| crystal | space group | case | functional | remark | result |
|---|---|---|---|---|---|
| Ta2ScZr2N6 (021) surface | Cm, #8 | - | ML-PBEsol | - | E_vac − E_F 3.04 eV |
| TeO2 | C2/c, #15 | Te-site Ga (Ga_Te), defect formation energy minimized over growth conditions | ML-r2SCAN+rVV10 with HSE06 band edges | further charges may be stable | formation energy (E_F = E_g/2) 2.02 eV |
| film of Cu3Ga on ZrO2 | - | - | ML-r2SCAN | a learned potential made the glass | work per unit area to separate the interface without relaxation 0.94 J m-2 |
| Ti3AlGa9Ge3O22 | P4/mmm | - | ML-r2SCAN | - | rigidity modulus 55 GPa |
| Al5Sc3O12 (110) surface | Ia-3d, #230 | from the bulk band edges | ML-HSE06 | - | ionization potential 8.31 eV |
| melt-quenched amorphous ZrO2-La2O3-HfO2 (molar ratio 76.8:8.1:15.1) | - | - | ML-r2SCAN | a learned potential made the glass | static relative permittivity 23.6 |
| Sn2ZnSr (131) surface | Cmcm, #63 | - | ML-r2SCAN | - | surface energy σ 0.51 J m-2 |
| Al5Ti2Ge | Cmmm, #65 | Ge and Ti on each other's sites, charge: 0 | ML-r2SCAN | - | total energy change on exchanging the positions of two nearby atoms 2.45 eV |
| AlRh2Mn2 | I4/mmm, #139 | Al and Mn on each other's sites, charge: 0 | ML-r2SCAN | - | total energy change on exchanging the positions of two nearby atoms 0.38 eV |
| Al2O3 (01−12) (corundum structure) covered by Mg (0001) | - | - | ML-r2SCAN+rVV10 | this method failed a lab check | ideal work of separation (W_sep) 0.94 J m-2 |
| tetragonal Bi2O2Se (103)/C49 ZrSi2 (010) | - | - | ML-r2SCAN+rVV10 | this method failed a lab check | separation work 2.19 J m-2 |
| Al5Ti4Ta5C4 | P63/mcm, #193 | - | ML-r2SCAN | - | resistivity ρ at 300 K 36.4 μΩ·cm |
| CdAgSbSe4 (110) surface | I-4, #82 | - | an ML model of the study of adsorption in HSE06 (starting from r2SCAN's structures) | - | energy of hydrogen adsorption with the Heyd–Scuseria–Ernzerhof (HSE06) functional 0.28 eV |
| NbCs3F8 | P63mc, #186 | - | ML-r2SCAN | - | E_f -3.29 eV atom⁻¹ |
| Mn3ErTe6 | P6/mmm, #191 | - | ML-r2SCAN | 4f levels left out | predicted band gap 0.00 eV |
| Pd (111)/ML Sb2Te3 | - | - | ML-r2SCAN+rVV10 | - | energy per unit area to separate the interface into unrelaxed slabs 1.89 J m-2 |
| ZnBi2O5 | Pbca, #61 | - | ML-r2SCAN | - | incompressibility 104 GPa |
| HfBe2O4 | I4/mmm, #139 | - | ML-r2SCAN+rVV10 | - | rigidity modulus 125 GPa |
| BGa7As8 | F-43m | - | ML-r2SCAN | - | mean linear CTE at 300 K 6.4 ppm/°C |
| melt-quenched amorphous N39Zr33H18C10 (ρ = 2.278 g/cm³) | - | - | ML-r2SCAN+rVV10 | a learned potential made the glass | formation energy relative to the pure elements -1.36 eV atom⁻¹ |
| melt-quenched amorphous Se65Ga12Sn12S11 | - | - | ML-r2SCAN with HSE06's shift | a learned potential made the glass; this method failed a lab check | predicted Tauc bandgap E_g 1.21 eV |
| Ge/GaAs1−xPx (x = 0.125) heterojunction, strained to GaAs (001) | - | - | ML-HSE06 + SOC | this method failed a lab check | VBO (Ge relative to GaAs0.875P0.125) 0.61 eV |
| TaVSnO6 | P42nm, #102 | - | ML-HSE06 | - | predicted band gap 2.96 eV |
| NiLa2O5 | C2/c, #15 | - | ML-r2SCAN+rVV10, averaged at 300 K | - | average hole effective mass 3.7 m_e |